Neural-network predictions for materials that may not exist (not simulated directly).

Calculations on the (0001) surface of NaCrS2 (space group P-3m1) with ML-RPBE yield a RPBE Ead(CO) of -0.38 eV.